Surrogate-model predictions

Formula, Space group, System, Theory, Remark, Result
polar orthorhombic HfO2, -, S at an O site paired with Ta on the Hf site, ML-predicted HSE06, -, binding energy (positive if they attract) (between neutral defects) 0.48 eV
"crystalline InGaZnO4, with Ga and Zn ordered in rows", -, substitutional Ti on the Zn site immediately neighbouring a single Y atom replacing Zn, ML-predicted HSE06, -, binding energy when E_F lies at the conduction band's bottom -0.47 eV
cubic CeO2, -, nearest-neighbour pair of Y substituting for Ce and one Cl atom in place of a host O atom, ML-estimated HSE06, shallow levels aren't counted, position of the +2/0 level above the VBM 0.75 eV
wurtzite ZnO, -, Lu at a site normally held by Zn next to the Lu_Zn substitutional defect, ML-predicted HSE06, -, neutral-state association energy -0.43 eV
α-quartz SiO2, -, nearest-neighbor pair of Hf at a Si site and Ag replacing a Si atom, ML-HSE06, -, binding energy (positive if they attract) (Ag_Si(0) + Hf_Si(0) → Ag_Si–Hf_Si(0)) 0.78 eV
wurtzite AlN, -, Zr substituting for Al in the first coordination shell of the Mn_Al substitutional defect, ML-HSE06, shallow levels aren't counted, transition level for 0/-1 relative to the VBM 4.87 eV
diamond cubic Si, Fd-3m, "Sb on Si's site next to interstitial vanadium (V, which isn't a vacancy)", ML-predicted DFT-HSE06, -, binding energy Eb (energy cost of separating the pair) for Sb_Si (q = +1) + vanadium_i (q = +1) ⇌ (Sb_Si–vanadium_i) (q = +2) -0.2 eV
wurtzite BeO, -, Cl_O-Co_i pair, surrogate HSE06, shallow levels aren't counted, transition level below conduction band (0/-2) 1.26 eV
bulk 2H-WSe2, -, S on Se's site next to Ti on W's site, surrogate HSE06, -, binding energy for S_Se(0) + Ti_W(-1) → S_Se–Ti_W(-1) 0.15 eV
SnO, P4/nmm, "scandium migration by the interstitial mechanism, tetragonal, charge +1", surrogate HSE06, -, long-range migration barrier 0.78 eV
zinc-blende SiGe, -, "one P atom in place of a host Si atom and substitutional Be on the Si site on neighbouring sites, an ordered alloy", surrogate HSE06, -, E_B (neutral) 1.68 eV
ZB InP, -, complex of Ga in place of one P atom and Lu at an In site, ML-HSE06, shallow levels aren't counted, -1/-2 level relative to the VBM 1.25 eV
C, Fd-3m, F on C's site next to O on C's site, surrogate HSE06, -, binding energy with pair and constituents neutral 5.55 eV
monoclinic ZrO2, P21/c, "Mg on Zr's site next to interstitial vanadium (V, which isn't a vacancy)", ML-estimated HSE06, -, binding energy (positive if they attract) (Mg_Zr(-2) + vanadium_i(0) → Mg_Zr–vanadium_i(-2)) 0.54 eV
β-Si₃N₄, -, defect pair of a Sn substitutional on Si and vanadium in an interstitial position, ML-estimated hybrid DFT (HSE06), -, binding energy (positive if bound) for Sn_Si (q = 0) + vanadiumᵢ (q = 0) -> (Sn_Si-vanadiumᵢ) (q = 0) 1.48 eV
cubic BAs, F-43m, S on As's site next to Y on B's site, surrogate HSE06, -, neutral-state association energy 0.92 eV
alpha-Ge, -, Sn in place of one Ge atom paired with a Ge_i interstitial, estimated HSE06, -, Fermi-level-dependent binding energy at the valence band's top 0.13 eV
rutile SnO2, -, Sc on Sn's site next to Y on Sn's site, ML-HSE06, -, binding energy (positive if they attract) (Fermi level at mid-gap) -0.16 eV
zinc-blende GaAs, F-43m, Cu on Ga's site next to interstitial C, surrogate HSE06, -, binding energy (positive if they attract) (between neutral defects) 1.54 eV
4H-SiC, -, Mg-on-Si substitution directly beside one Si atom in place of a host C atom, estimated HSE06, shallow levels aren't counted, E(+2/0) − E_VBM 0.92 eV
"zircon, ZrSiO4", -, I_O–V_O complex with charge +3, estimated r2SCAN, -, migration barrier 3.07 eV
rock-salt MgO, -, Ga_Mg substitution beside substitutional carbon on the magnesium sublattice, surrogate HSE06, -, binding energy (positive if they attract) (C_Mg(-1) + Ga_Mg(-1) → C_Mg–Ga_Mg(-2)) 2.5 eV
beta-Ga2O3, C2/m, nearest-neighbour pair of one Sn atom in place of a host Ga atom and an interstitial Fe atom, ML-HSE06, shallow levels aren't counted, transition level above valence band (+3/+2) 1.69 eV
anatase TiO2, -, complex of Si substituting for O and a V_O vacancy, ML-estimated HSE06, shallow levels aren't counted, location of ε(+2/0) above the valence band edge 3.07 eV
"Hf0.5Zr0.5O2 in hafnia's polar orthorhombic form, with Hf and Zr in alternate (001) planes", -, Be on Hf's site next to Ti on Zr's site, ML-HSE06, shallow levels aren't counted, thermodynamic charge transition level (-2/-3) from the valence band 4.19 eV
orthorhombic Si2N2O, -, Sn on interstitial sites [+4], estimated r2SCAN, -, migration enthalpy 1.32 eV
θ-Al2O3, -, C on O's site next to a vacancy of Al, ML-HSE06, shallow levels aren't counted, "+4/+3 level, VBM-referenced 0.58 eV"
ZnS, -, "+1 state of I_i, zinc-blende", ML-estimated HSE06, -, rate-limiting migration barrier 0.73 eV
zinc-blende AlAs, -, Hf_Al substitutional defect in the first coordination shell of O occupying one As site, ML-HSE06, shallow levels aren't counted, "+2/0 level, VBM-referenced 0.73 eV"
rhombohedral LaAlO3, -, Ge_La-Mg_La complex, ML-predicted HSE06, -, pair binding energy (Ge_La(+1) + Mg_La(0) → Ge_La–Mg_La(+1)) 0.4 eV
In2O3, Ia-3, "migration of interstitial Cr, bixbyite, charge +4", estimated r2SCAN, -, migration enthalpy 1.28 eV
bulk 2H-WS2, -, nearest-neighbor pair of a Re_W substitution and La substituting for W, ML-predicted HSE06, -, "complex binding energy, La_W(-1) + Re_W(+1) → La_W–Re_W(0) 0.64 eV"